Estimates for ideal, clean interfaces

the YH₂ (111) (Fm-3m)/NiAl (110) (Pm-3m) interface was studied in surrogate r2SCAN+rVV10, where its work of separation equals 1.9 J/m². the SrHfO₃ (001) (Pnma)/BiInO₃ (010) (Pna2₁) interface was studied in surrogate r2SCAN+rVV10, where its work of separation equals 2.5 J/m². the Ir (111) (Fm-3m)/Ag₂GeO₃ (001) (P2₁2₁2₁) interface was studied in surrogate r2SCAN+rVV10 (remark: this method failed a lab check: work of separation), where its work of separation equals 2.3 J/m². Within surrogate r2SCAN+rVV10, the ThIr₅ (0001) (P6/mmm)/WB₂ (0001) (P6₃/mmc) interface is found to have a work of separation of 6.8 J/m². Within surrogate r2SCAN+rVV10, the MgPd (100) (Pm-3m)/Zr₃O (10-11) (R-3c) interface is found to have a work of separation of 3.7 J/m². the NbSb₂ (10-1) (C2/m)/V₆Si₅ (010) (Ibam) interface was studied in surrogate r2SCAN+rVV10, where its work of separation equals 2 J/m². Within surrogate r2SCAN+rVV10, the BaMoO₄ (101) (I4₁/a)/PtF₄ (110) (Fdd2) interface is found to have a work of separation of 0.7 J/m². Within surrogate r2SCAN+rVV10, the TiRu (100) (Pm-3m)/NiSi (111) (Pnma) interface is found to have a work of separation of 4.6 J/m². Within surrogate r2SCAN+rVV10, the Mo (111) (Im-3m)/AlAs (110) (F-43m) interface (remark: this method failed a lab check: work of separation) is found to have a work of separation of 2.9 J/m². Ca (001) on CoSi₂ (111) was studied in surrogate r2SCAN+rVV10 (remark: this method has passed no lab check, and failed one on pairs that react), where its work of separation equals 2.6 J/m². Within surrogate r2SCAN+rVV10, the W₂C (010) (Pbcn)/Li (110) (Im-3m) interface is found to have a work of separation of 2.8 J/m². Within surrogate r2SCAN+rVV10, the TeO₃ (10-11) (R-3c)/SiC₂N₄ (100) (Pn-3m) interface is found to have a work of separation of 1.2 J/m². Pm-3m Pd3Sn(100) on Pnma ZrPtGe(101) was studied in surrogate r2SCAN+rVV10, where its work of separation equals 3.6 J/m². the MgCu₂ (111) (Fd-3m)/YPt₃ (111) (Pm-3m) interface was studied in surrogate r2SCAN+rVV10, where its work of separation equals 3.3 J/m². Within surrogate r2SCAN+rVV10, Pmc21 ScAlN2(010) [wurtzite (10-10)] on Pm-3m CsBr(110) is found to have a work of separation of 0.6 J/m². Within surrogate r2SCAN+rVV10, Im-3m Ta(110) on Pnma La2TiO5(001) (remark: this method failed a lab check: work of separation) is found to have a work of separation of 2 J/m². Within surrogate r2SCAN+rVV10, Ca (111) on B-ended VB₂ (0001) (remark: this method has passed no lab check, and failed one on pairs that react) is found to have a work of separation of 3.3 J/m². Within surrogate r2SCAN+rVV10, the NdCd (111) (Pm-3m)/Bi (0001) (R-3m) interface is found to have a work of separation of 1.7 J/m². Within surrogate r2SCAN+rVV10, the CsPbCl₃ (100) (Pm-3m)/CeO₂ (110) (Fm-3m) interface is found to have a work of separation of 0.8 J/m². the TmTl (110) (Pm-3m)/Ta₂AlC (0001) (P6₃/mmc) interface was studied in surrogate r2SCAN+rVV10, where its work of separation equals 3.2 J/m². Pm-3m ScRh3(100) on I-42d CuAlTe2(001) was studied in surrogate r2SCAN+rVV10 (remark: this method failed a lab check: work of separation), where its work of separation equals 2.7 J/m². Within surrogate r2SCAN+rVV10, the PdAs₂ (111) (Pa-3)/MoS₂ (0001) (R3m) interface (remark: this method failed a lab check: work of separation) is found to have a work of separation of 0.8 J/m². the MoTe₂ (0001) (P6₃/mmc)/SrZn₂P₂ (0001) (P-3m1) interface was studied in surrogate r2SCAN+rVV10, where its work of separation equals 0.4 J/m². the NbN (10-12) (P-6m2)/AuSn₄ (010) (Ccce) interface was studied in surrogate r2SCAN+rVV10, where its work of separation equals 2.8 J/m². Within surrogate r2SCAN+rVV10, the Nb₂GaC (0001) (P6₃/mmc)/ZrO₂ (101) (P4₂/nmc) interface (remark: this method failed a lab check: work of separation) is found to have a work of separation of 2.2 J/m². the ZnO₂H₂ (001) (P2₁2₁2₁)/BaTe (100) (Fm-3m) interface was studied in surrogate r2SCAN+rVV10, where its work of separation equals 1.1 J/m². the ScNi₂ (111) (Fd-3m)/CoGa (111) (Pm-3m) interface was studied in surrogate r2SCAN+rVV10, where its work of separation equals 4 J/m². I41/a SrWO4(001) on I41/a CaMoO4(001) was studied in surrogate r2SCAN+rVV10, where its work of separation equals 1.4 J/m². Pmmn RuB2(001) on P63/mmc Mg(0001) was studied in surrogate r2SCAN+rVV10, where its work of separation equals 3.2 J/m². Within surrogate r2SCAN+rVV10, the Ag (110) (Fm-3m)/CrO₂ (101) (P4₂/mnm) interface is found to have a work of separation of 1.6 J/m². the B₂O₃ (01-11) (P3₁21)/BN (0001) (P6₃/mmc) interface was studied in surrogate r2SCAN+rVV10, where its work of separation equals 0.3 J/m². Within surrogate r2SCAN+rVV10, F-43m BN(110) on Fd-3m Ca2Ta2O7(110) is found to have a work of separation of 1.1 J/m².